ML-r2SCAN meta-GGA gives Al2Pd18TaV2Zn4 (Pm, monoclinic) a ρλ product along the best axis of 20.5 ×10⁻¹⁶ Ω m².

ML-r2SCAN meta-GGA predicts that ReNaO4 (Cmmm) has a crystal binding energy relative to isolated atoms of 5.19 eV/atom.

ML-r2SCAN with HSE06 band edges predicts that F_O in scandium tungsten oxide Sc6WO12 (R-3, rhombohedral) (in the growth that favours it most) (remark: further charges may be stable) has an E_f(q = +1, E_F = E_VBM) of -2.98 eV.

ML-r2SCAN meta-GGA gives MgMn6Sc5 intermetallic (Immm, orthorhombic) a Pugh ratio (K/G) of 1.50.

ML-r2SCAN meta-GGA gives Mn2AlGaNi4 (P-4) a Fermi-level density of states of 0.491 per eV per atom.

ML-r2SCAN meta-GGA predicts that As4BaCo4Hg2Sr2 (Cmmm, orthorhombic) has a saturation magnetisation μ_0M_s of 0.000 T.

ML-r2SCAN meta-GGA predicts that Cs8S9Te3 (P63/mmc, hexagonal) has an E_g (r2SCAN, no SOC) of 1.62 eV.

ML-r2SCAN+rVV10 with HSE06 band edges predicts that the fluorite CaF2(110)/orthorhombic LiC(101) interface has a conduction band offset ΔE_c (positive if lower in LiC) of 1.88 eV.

ML-HSE06 hybrid DFT gives the manganese gallium oxide MnGa2O4 (I41/amd, tetragonal) an estimated direct band gap of 3.06 eV.

ML-r2SCAN meta-GGA predicts that Ru5Cu5W2 intermetallic (P63/mmc, hexagonal) has a reflectance (λ = 550 nm) of 65.1 %.

ML-r2SCAN+rVV10 with HSE06 band edges gives the hexagonal SrIn2P2(0001)/hexagonal WSe2(0001) interface a conduction band offset ΔE_c (positive if lower in WSe2) of 0.32 eV.

ML-r2SCAN + SOC predicts that Na2O5Si2 (P-3m1, trigonal) has an electronic band gap at the r2SCAN+SOC level of 4.90 eV.

ML-r2SCAN+rVV10 and HSE06 predicts that LiBaCuSnS4 (I-4) has a maximum piezoelectric energy-harvesting figure of merit (FOM) of 1.73 GPa.

ML-r2SCAN+rVV10 gives Bi2SbTe5 (R3m, rhombohedral) a reflectance (λ = 650 nm) of 62.6 %.

ML-r2SCAN meta-GGA predicts that BaSiOsPt3Rh (P4/mmm) has a Debye characteristic temperature from the first moment of the phonon spectrum of 283 K.

ML-r2SCAN+rVV10 gives Na7SrGa9Te14S4 (P-1) (at 300 K) a median τ_ph (heat carriers) of 10.0 ps.

ML-r2SCAN meta-GGA gives the calcium copper oxide CaCu3O4 (Cmmm, orthorhombic) a vibrational Helmholtz energy A_vib at 600 K of -72 meV/atom.

ML-r2SCAN+rVV10 shifted to the HSE06 gap gives the potassium gold arsenide K5AuAs2 (P63/mmc, hexagonal) a direct absorption edge (α = 1 μm⁻¹) of 1.59 eV.

ML-r2SCAN+U predicts that the tantalum molybdenum tungsten oxide Ta5Mo6W4O30 (P42/mnm, tetragonal) has a maximum atomic magnetic moment μ_max of 1.69 μB.

ML-r2SCAN meta-GGA gives the neptunium gold silicide NpAu2Si2 (I4/mmm, tetragonal) a paramagnetic Curie temperature θ_p of -83 K.

ML-r2SCAN meta-GGA predicts that the niobium selenide Nb2Se (C2/m, monoclinic) has an average elastic wave velocity v_m of 3.10 km/s.

ML-r2SCAN meta-GGA gives Zr15TaV2Co12 intermetallic (Cmc21, orthorhombic) a Debye temperature of 320 K.

ML-DFT (PBEsol) predicts that the scandium zirconium carbide Sc5Zr3C8 (R-3m, rhombohedral) has a ρ of 5.02 g/cc.

ML-r2SCAN meta-GGA predicts that Al3KP2Se2 (P-4m2, tetragonal) has a Poisson's ratio ν of 0.263.

ML-r2SCAN meta-GGA gives the mercury iron oxide HgFe2O4 (I4/m, tetragonal) a paramagnetic Curie temperature θ_p of -958 K.

ML-r2SCAN meta-GGA gives Sc6Ru7Al16 intermetallic (Fm-3m, cubic) a P-wave velocity V_P of 6.97 km/s.

ML-r2SCAN+rVV10 predicts that a-Si0.79Ca0.21OxNy (N/(N+O) = 0.41) (remark: a learned potential made the glass) has an average cation coordination of 4.43.

ML-r2SCAN meta-GGA gives the calcium zinc oxide CaZnO2 (Pna21, orthorhombic) an estimated hydrostatic deformation potential of the gap (dE_g/dlnV) of -2.10 eV.

ML-r2SCAN+rVV10 shifted to the HSE06 gap predicts that Si18H14AuCl2PS (P-1) has an optical anisotropy Δn (589 nm) of 0.39.

ML-r2SCAN+rVV10 gives a cubic ZnFe2O4(110)/tetragonal CuInS2(101) stack an interface dipole Δ of 0.00 eV.

ML-r2SCAN+U shifted to the HSE06 gap gives the calcium manganese vanadium oxide Ca2MnVO7 (Cm, monoclinic) an optical absorption coefficient for vertical transitions at a wavelength of 589 nm of 0.0 per μm.

ML-r2SCAN meta-GGA gives FLaS (R-3m, rhombohedral) (at 300 K) a phonon thermal conductivity (κ_ph) of 4.6 W/(m K).